Estimates from a network trained on simulations for materials that may not exist (not first-principles results).

[ML-DFT-r2SCAN] hexagonal AlF₆PbTl (P6₂22): hole mass = 2.74 m_e
[ML-DFT-PBEsol] orthorhombic H₂Mo₄N (Pbam), (010) surface plane: surface energy = 2.50 J/m²
[ML-DFT-r2SCAN] rhombohedral CoO₆WZn₂ (R3): static dielectric constant = 24.8
[ML-DFT-r2SCAN] La4NiGa (Pmmn): predicted band gap = 0.00 eV
[ML-r2SCAN with HSE06 band edges] monoclinic Ba₂O₂Sb₂Se₃ (C2/m), Se antisite on the Sb site (SeSb), under the most favorable growth conditions for the defect (remark: further charges may be stable): formation energy with Fermi level in mid gap = 1.15 eV
[ML-r2SCAN+rVV10] tetragonal P₂SnZn (I4̄2d): mean linear thermal expansion at 300 K = 5.8 ppm/K
[ML-r2SCAN+rVV10] LaTlNbO6 (C2/c): formation energy = -2.45 eV per atom
[ML-DFT-r2SCAN] amorphous SiO2/HfO2 with an oxide layer of Ge, at 10.9×10¹⁴ cations/cm² (remark: a learned potential made the glass; this method failed a lab check; the HfO2 is largely crystalline): threshold shift = -0.060 V